Machine-learning estimates, not calculations

titanium disilicide (021) [Cmcm]/hexagonal CaIn₂P₂(101̄0) interface by ML-predicted r2SCAN+rVV10 (remark: this method failed a lab check: work of separation) -> work of separation 1 J m-2
P4/mmm FePt(100) on Pm-3m LaZn(100) by ML-predicted r2SCAN+rVV10 -> work of separation 3.7 J m-2
β′-NbRu(101)/rhombohedral copper indium oxide (011̄2) interface by ML-predicted r2SCAN+rVV10 (remark: this method failed a lab check: work of separation) -> work of separation 2.4 J m-2
fcc copper(110)/D0a TaNi₃(010) interface by ML-predicted r2SCAN+rVV10 -> work of separation 4.1 J m-2